Approximate values from a learned model (not calculations)

ML-r2SCAN+rVV10 run on Bi2Te2Se (R-3m) finished: effective mass of electrons = 0.132 m_e
ML-r²SCAN run on Sr3(SO3)2At2 (C2) finished: hole mass = 1.57 m_e